Surrogate-model predictions

I4/m Zr5Te4(110) on P4/nmm NdSF(001); estimated r2SCAN+rVV10 (remark: this method failed a lab check: work of separation); work of interfacial separation 0.9 J m-2
β-Co(100)/L12 NbRh₃(100) junction; estimated r2SCAN+rVV10; work of interfacial separation 4.8 J m-2
hexagonal Ti(101̄0)/NaCl-type PaAs(100) junction; estimated r2SCAN+rVV10; work of interfacial separation 3.1 J m-2
Mg(0001) on Li2CO3(001) (zabuyelite structure); estimated r2SCAN+rVV10 (remark: this method failed a lab check: a work of adhesion's change between two substrates); work of separation (WoS) 0.3 J m-2